Estimates for ideal, clean interfaces

## Nb$_3$Sn (110) [Pm$\bar{3}$n] grown on BaAgP (10$\bar{1}$0) [P6$_3$/mmc]
ML-r2SCAN+rVV10 results
remark: this method failed a lab check: work of separation
work of separation: 2.22 J/m²

## P6422 TaSi2(0001) on I4/mmm Pa(110)
ML-r2SCAN+rVV10 results
work of separation: 3.84 J/m²

## In (001) [I4/mmm] grown on YCuO$_2$ (10$\bar{1}$0) [P6$_3$/mmc]
ML-r2SCAN+rVV10 results
remark: this method failed a lab check: work of separation
work of separation: 0.69 J/m²

## TbMg (111) [Pm$\bar{3}$m] grown on V$_3$S (110) [I$\bar{4}$2m]
ML-r2SCAN+rVV10 results
work of separation: 2.58 J/m²

## La (111) on an AlF$_3$ (11$\bar{2}$0) (rhombohedral trifluoride structure) substrate
ML-r2SCAN+rVV10 results
remark: this method failed a lab check: a work of adhesion's change between two substrates
work of separation: 0.77 J/m²

## Ni$_3$Si (111) [Pm$\bar{3}$m] grown on La (0001) [P6$_3$/mmc]
ML-r2SCAN+rVV10 results
work of separation: 3.17 J/m²

## RbIO$_3$ (11$\bar{2}$0) [R3m] grown on PdS (101) [P4$_2$/m]
ML-r2SCAN+rVV10 results
work of separation: 0.83 J/m²

## Ca (111) on an YB$_2$ (10$\bar{1}$1) (aluminium diboride structure) substrate
ML-r2SCAN+rVV10 results
remark: this method has passed no lab check, and failed one on pairs that react
work of separation: 1.65 J/m²

## Tm (0001) [P6$_3$/mmc] grown on KNdS$_2$ (0001) [R$\bar{3}$m]
ML-r2SCAN+rVV10 results
remark: this method failed a lab check: work of separation
work of separation: 0.38 J/m²

## Re (0001) on a PtSi (111) (MnP structure) substrate
ML-r2SCAN+rVV10 results
remark: this method has passed no lab check, and failed one on pairs that react
work of separation: 3.51 J/m²

## Cu$_3$Al (001) [Pmmn] grown on TlAlF$_4$ (001) [P4/mmm]
ML-r2SCAN+rVV10 results
remark: this method failed a lab check: work of separation
work of separation: 0.36 J/m²

## HfSi$_2$ (010) [Cmcm] grown on Pd (110) [Fm$\bar{3}$m]
ML-r2SCAN+rVV10 results
work of separation: 4.57 J/m²

## Pb (001) on a LaAlO$_3$ (11$\bar{2}$0) (rhombohedral perovskite structure) substrate
ML-r2SCAN+rVV10 results
remark: this method failed a lab check: a work of adhesion's change between two substrates
work of separation: 0.45 J/m²

## BaF$_2$ (110) [Fm$\bar{3}$m] grown on CdZnTe$_2$ (112) [P$\bar{4}$m2] [zincblende (110)]
ML-r2SCAN+rVV10 results
work of separation: 0.57 J/m²

## Au (111) [Fm$\bar{3}$m] grown on RuAl (110) [Pm$\bar{3}$m]
ML-r2SCAN+rVV10 results
work of separation: 3.08 J/m²

## HoHg (110) [Pm$\bar{3}$m] grown on Ca$_2$Ta$_2$O$_7$ (110) [Fd$\bar{3}$m]
ML-r2SCAN+rVV10 results
remark: this method failed a lab check: work of separation
work of separation: 1.52 J/m²